Please note that all values here are machine-learned estimates of the indicated method's results, not actual calculations or measurements. Some random noise has been added.

This section concerns a substitutional Sb atom at the interface that Si (001) forms with ZrRh$_{3}$ (remark: an idealized interface), whose interface segregation energy (referenced to the dopant inside the semiconductor, negative if the best interface site attracts it) in ML-predicted r2SCAN meta-GGA is about -1.0 eV.
The ML-predicted r2SCAN meta-GGA prediction for the interfacial dopant segregation energy of Cr at an interstitial site located at the SiGe (001)/Pt$_{3}$Si (cementite type) boundary (remark: an idealized interface) is about -2.0 eV.
If you need the interface segregation energy for interstitial Cu at the junction of RhGe (MnP type) and SiGe (110) (remark: an idealized interface), ML-predicted r2SCAN meta-GGA gives -1.7 eV.
Next is an interstitial Ti atom where Sn meets SiGe (110) (remark: an idealized interface), where ML-predicted r2SCAN meta-GGA puts the dopant segregation energy at about -0.8 eV.
Result for one Ge atom in place of a host Si atom at the boundary between Si (111) and a film of YTe (remark: an idealized interface), ML-predicted r2SCAN meta-GGA level, segregation energy (energy change on moving the dopant from inside the semiconductor to its most stable interface site): 0.1 eV.
The best-site segregation energy that ML-predicted r2SCAN meta-GGA assigns to an extra Co atom between lattice sites at the interface that Si (110) forms with ScIr (remark: an idealized interface) is -1.33 eV.
The ML-predicted r2SCAN meta-GGA value of the best-site segregation energy for substitutional C sitting between the Ni$_{3}$Sn$_{4}$ film and the Si (111) surface (remark: an idealized interface) is about -0.2 eV.
The value we adopt for the ML-predicted r2SCAN meta-GGA energy of segregation (dopant at the optimal interface site minus dopant in the semiconductor) of one Ru atom in an interstitial position at the interface that Si (110) forms with TiAl$_{2}$ (remark: an idealized interface) is -2.0 eV.
Method: ML-predicted r2SCAN meta-GGA; property: interfacial segregation energy; structure: a single Pt interstitial at an interface site in the HfRh$_{3}$ (relaxed from COD 1537856)/Si (111) stack (remark: an idealized interface); value: about -2.7 eV.
The interface segregation energy (referenced to the dopant inside the semiconductor, negative if the best interface site attracts it) obtained with ML-predicted r2SCAN meta-GGA for S at an interstitial site at the interface between Ga and Si (110) (remark: an idealized interface) is about -4.4 eV.
ML-predicted r2SCAN meta-GGA puts the solute segregation energy (energy with the dopant at its preferred interface site less that with it in the semiconductor) for a single Al interstitial located at the Ge (111)/Pd$_{2}$Ge boundary (remark: an idealized interface) at -3.11 eV.
Entry for an extra Sc atom between lattice sites sitting between the Sc$_{5}$Si$_{3}$ film and the Si (111) surface (remark: an idealized interface): ML-predicted r2SCAN meta-GGA dopant segregation energy (positive if the dopant prefers the semiconductor interior to every interface site) = -1.6 eV.
For Sb at a site normally held by Ge at the boundary between Ge (001) and a film of LaSi (remark: an idealized interface), the segregation energy per dopant atom at the ML-predicted r2SCAN meta-GGA level of theory is -1.5 eV.
Method: ML-predicted r2SCAN meta-GGA; property: segregation energy (final minus initial energy as the dopant leaves the semiconductor interior for the best interface site); structure: interstitial Ag sitting between the a-La$_{0.6}$Al$_{0.4}$O$_{1.5}$ film and the Ge (001) surface (remark: an idealized interface; a learned potential made the glass); value: about -2.0 eV.
Method: ML-predicted r2SCAN meta-GGA; property: segregation energy (final minus initial energy as the dopant leaves the semiconductor interior for the best interface site); structure: Be on the Si sublattice at the SiGe (110) face beneath a layer of YSi (remark: an idealized interface); value: -0.5 eV.
For a system consisting of one P atom in place of a host Si atom at the interface of Y$_{3}$Au$_{2}$ (relaxed from COD 2018283) on Si (001) (remark: an idealized interface), the ML-predicted r2SCAN meta-GGA bulk-to-interface transfer energy (dopant energy at the best interface site minus that in the semiconductor) is about -1.0 eV.
